crystal  theory  remark  hole barrier from the first layer into the second [eV]
β-Al0.75Ga1.25O3/β-Al0.75In0.25GaO3 on β-Al1.5Ga0.5O3(−201)  an ML model of a dielectric-dependent hybrid+SOC  this method failed a lab check  -0.26
LaSc0.5In0.5O3/NaSbO3 on La0.5Y0.5Al0.5Lu0.5O3(001)  an ML model of a dielectric-dependent hybrid+SOC  this method failed a lab check  0.77
LaAl0.75Sc0.25O3/Ba0.5Pb0.5TiO3 heterojunction, pseudomorphic on K0.5Na0.5TaO3(001)  an ML model of a dielectric-dependent hybrid+SOC  this method failed a lab check  -0.94
β-Al1.5Ga0.5O3/β-Ga2O3 heterojunction, pseudomorphic on β-Al1.25Ga0.75O3(001)  an ML model of a dielectric-dependent hybrid+SOC  this method failed a lab check  -0.29
LaAl0.5Lu0.5O3/NaTaO3 heterojunction, pseudomorphic on Ba0.5Ca0.5HfO3(001)  an ML model of a dielectric-dependent hybrid+SOC  this method failed a lab check  0.11
AgNbO3/SrHfO3 heterojunction, pseudomorphic on Ba0.5Pb0.5Zr0.5Sn0.5O3(001)  an ML model of a dielectric-dependent hybrid+SOC  this method failed a lab check  1.17
PbSn0.5Ti0.5O3/LaAl0.25Ga0.75O3 heterojunction, pseudomorphic on KTaO3(001)  an ML model of a dielectric-dependent hybrid+SOC  this method failed a lab check  0.79
β-In0.25Ga1.75O3/β-Al0.75In0.5Ga0.75O3 heterojunction, pseudomorphic on β-AlIn0.25Ga0.75O3(001)  an ML model of a dielectric-dependent hybrid+SOC  this method failed a lab check  -0.11
K0.5Ag0.5TaO3/KNb0.75Sb0.25O3 heterojunction, pseudomorphic on KTaO3(001)  an ML model of a dielectric-dependent hybrid+SOC  this method failed a lab check  0.30
CaSnO3/SrHf0.75Sn0.25O3 on La0.5Bi0.5LuO3(001)  an ML model of a dielectric-dependent hybrid+SOC  this method failed a lab check  -0.08
β-Al0.5In0.5GaO3/β-Al0.75In0.25GaO3 heterojunction, pseudomorphic on β-Al0.25In0.5Ga1.25O3(−201)  an ML model of a dielectric-dependent hybrid+SOC  this method failed a lab check  0.27
β-Al0.25In0.5Ga1.25O3/β-Al0.25Ga1.75O3 heterojunction, pseudomorphic on β-Al0.5In0.25Ga1.25O3(001)  an ML model of a dielectric-dependent hybrid+SOC  this method failed a lab check  0.15